| compound | symmetry | functional | static dielectric constant |
|---|---|---|---|
| Pr2CdO4 | C2/m, #12 | ML-r2SCANh | 16.3 |
| Na4MgGe2Se6 | C2 | ML-r2SCAN | 10.3 |
| Ag2MgHfTe4 | I-4, #82 | ML-r2SCAN and r2SCAN+rVV10 | 8.9 |
| Li3Sr2NbN4 | C2/c, #15 | ML-r2SCANh | 14.9 |
| LuRhAl2O6 | C2/m, #12 | ML-r2SCAN0 | 10.3 |
| YIn7O12 | I-4m2, #119 | ML-r2SCAN | 12.8 |
| MgBe3Te4 | C2, #5 | ML-HSEsol | 8.1 |
| Rb2TeO2 | Cmc21 | ML-r2SCAN and r2SCAN+rVV10 | 7.2 |
| bismuth indate | P21, #4 | ML-r2SCAN and r2SCAN+rVV10 | 24.7 |
| TiCu4RuO8 | C2/m | ML-r2SCAN+U | 22.5 |
| Ba3CuMnO6 | C2/c, #15 | ML-r2SCAN+U and HSE06 | 15.4 |
| ThPtSb | F-43m, #216 | ML-r2SCAN and r2SCAN+rVV10 | 21.6 |
| Ba3Se2F2 | I213, #199 | ML-r2SCAN | 11.8 |
| Fe4Bi2O9 | P-31m, #162 | ML-r2SCAN+U, with HSE06's ε∞ | 20.1 |
| C5H9LiO2 | P21/c, #14 | ML-r2SCAN | 3.62 |
| Li4CaSi2PbS8 | Cm, #8 | ML-r2SCANh | 18.0 |
| Ra4PtO6 | R-3c, #167 | ML-r2SCAN0 | 16.3 |
| bismuth selenide bromide | Pnma, #62 | ML-r2SCAN and r2SCAN+rVV10 | 33.2 |
| Ba2HgWO6 | I4/mmm, #139 | ML-r2SCAN+U and HSE06 | 40.0 |
| manganese(II) selenate | Cmcm, #63 | ML-r2SCAN+U and HSE06 | 8.1 |
| Ba3Fe3TaGe2O14 | P321, #150 | ML-r2SCAN+U and HSE06 | 14.2 |
| Mg2BeZnCdSe5 | P-1, #2 | ML-r2SCAN | 8.3 |
| Sc3FeAlS7 | P1, #1 | ML-r2SCAN and HSE06 | 15.5 |
| Sr4Al6O13 | Cc, #9 | ML-r2SCAN+U, with HSE06's ε∞ | 8.4 |